ML estimates for real and hypothetical materials (not first-principles results):

Calculations on HfCu3 (I4/mmm) with ML-PBEsol yield a resistivity ρ at 300 K of 17.3 μΩ cm. With ML-r2SCAN, we obtain for IrPd3Sb4 (C2) a resistivity ρ at 300 K of 38.4 μΩ cm.